README: all listed values are machine-learned estimates of what the stated method would give and should not be cited as calculations or measurements. Some random noise has been added.

For a single Ti atom replacing In paired with the Ag_i defect at nearest-neighbour distance in InP (F-43m), we find the estimated HSE06 binding energy (drop in energy from two distant neutral defects to one neutral pair) to be 0.6 eV.
Estimated HSE06 defect-pair binding energy (all species neutral, positive for attraction) for a pair of adjacent defects in HfO2 (Pca21) comprising the Ru_i defect and interstitial Mn: 0.7 eV.
With estimated r2SCAN+rVV10, the film-substrate work of separation (including relaxation, with the impurity remaining on the surface where it is more stable) for the Rh(111)/corundum-type Al2O3(0001) interface with Cl at 7.7 atoms per nm² (remark: this method failed a lab check: a work of adhesion's change between two substrates) is 0.7 J/m².
The value we adopt for the estimated r2SCAN+rVV10 impurity-modified work of separation of Pt(001) deposited over C at a coverage of 3/4 ML on MgO(110) (rock salt structure) (remark: this method failed a lab check: a work of adhesion's change between two substrates) is 1.93 J/m2.
For one Ru atom in an interstitial position with substitutional Zn on the Si site as its nearest neighbour in SiGe, ordered as zinc blende (the real alloy is random) (remark: all defects neutral), the defect-defect binding energy at the estimated HSE06 level of theory is about 1.9 eV.
For the Au(111)-on-TiN(110) (rock salt structure) interface carrying 1.2e15 Al atoms per square centimetre (remark: not checked against measurements), we find the estimated r2SCAN relaxed work of adhesion to be 2.6 J/m².
For the nearest-neighbour pair of one Cr atom in an interstitial position and the Au interstitial in SiGe (F-43m), the neutral-state binding energy expected from estimated HSE06 is 1.08 eV.
Estimated HSE06 pair dissociation energy (energy needed to split the neutral pair into isolated neutral defects) for the V_O defect and Pd at a site normally held by Sr side by side in tetragonal SrTiO3: 2.1 eV.
For reference, the estimated HSE06 vacancy-dopant cluster binding energy (amount by which the neutral cluster lies below all its isolated neutral parts) for a monovacancy with two Ge substituted in its first shell in silicon is 0.87 eV.
The table lists the estimated r2SCAN+rVV10 relaxed work of separation (cost per unit area of detaching the film, with the impurity on the more favourable face) for Rh(001) bonded to delafossite-type PtCoO2(01-12) with H impurities at 5.8e14 cm⁻² in between (remark: this method has passed no lab check, and failed one on pairs that react) as 2.5 J/m2.
In the estimated r2SCAN description of an overlayer of Ag(001) on HfGeO4(001) (scheelite structure) with 1/3 ML of N at the buried interface (remark: not checked against measurements), the impurity-modified work of separation is about 0.3 J/m2.
What does estimated HSE06 give for the binding energy (cost of moving the two defects far apart, all species neutral) of the nearest-neighbour pair of Ca occupying one Si site and interstitial Cr in SiGe? about 2.3 eV.
Checked the estimated r2SCAN segregation energy for Mg on the Si sublattice in the interfacial region of Zr5Ge3/SiGe(001) (remark: an idealized interface) and got about -1.6 eV.
[estimated HSE06] The attachment energy (one extra neutral interstitial joining a neutral cluster, positive if bound) for the Al interstitial trapped by a single Ge2V defect in silicon is about 5.94 eV.
